- Ba2SeS in R-3m: ML-r²SCAN+rVV10 and r²SCAN electron polaron effective mass 0.68 mₑ
- Cs2Ra3Cu2Sb2S10 in C2/m: ML-r²SCAN+rVV10 and r²SCAN electron polaron effective mass 2.21 mₑ
- Ag2SiS3 in Cc: ML-r²SCAN electron polaron effective mass 0.280 mₑ
- MgRaCl4 in I4_1/a: ML-r²SCAN+rVV10 and r²SCAN electron polaron effective mass 0.83 mₑ
- MoNbInO7 in P-3: ML-r²SCAN electron polaron effective mass 4.8 mₑ
- YOF in P-1: ML-r²SCAN electron polaron effective mass 2.09 mₑ
- BiSiSe3 in R-3: ML-r²SCAN+rVV10 and r²SCAN electron polaron effective mass 0.182 mₑ
- WLi3O3F3 in R3: ML-r²SCAN electron polaron effective mass 14.0 mₑ
- HfAu2S3 in P-1: ML-r²SCAN+rVV10 and r²SCAN electron polaron effective mass 0.63 mₑ
- Zn8CaBa3As8 in P-3m1: ML-r²SCAN electron polaron effective mass 0.284 mₑ
- YC6N9 in Cmcm: ML-r²SCAN electron polaron effective mass 2.46 mₑ
- GaAgSiS4 in I-4: ML-r²SCAN electron polaron effective mass 0.347 mₑ
- LaBaRaSbO6 in Pc: ML-r²SCAN electron polaron effective mass 0.82 mₑ
- BaSmGa3O7 in Cmc21: ML-r²SCAN electron polaron effective mass 0.59 mₑ
- Cu2GeTeO2 in P2_1/c: ML-r²SCAN+rVV10 and r²SCAN electron polaron effective mass 0.52 mₑ
- TaBe2N3 in Cc: ML-r²SCAN electron polaron effective mass 0.83 mₑ
- TaInSr4O8 in Cmmm: ML-r²SCAN electron polaron effective mass 0.90 mₑ
- TaCoBa4O8 in Cmmm: ML-r²SCAN+U electron polaron effective mass 4.6 mₑ
- Fe2TiH3Cl3O3 in P6_3mc: ML-r²SCAN+rVV10 and r²SCAN electron polaron effective mass 9.7 mₑ
- LiSi3Ag2Bi3Se12 in I-4: ML-r²SCAN+rVV10 and r²SCAN electron polaron effective mass 1.10 mₑ
- Sr5Ge2P6 in Pbam: ML-r²SCAN+rVV10 and r²SCAN electron polaron effective mass 0.218 mₑ
- BeSrSn2As4 in I-42m: ML-r²SCAN electron polaron effective mass 0.169 mₑ
- Ba2CO13 in Cc: ML-r²SCAN electron polaron effective mass 14.0 mₑ
- ZrZn7Hg7TeS18 in P4/nmm: ML-r²SCAN+rVV10 and r²SCAN electron polaron effective mass 0.378 mₑ